Nb6W5Ir (Immm) was studied in ML-DFT (r2SCAN), where its predicted energy gap including spin-orbit interaction equals 0.00 eV.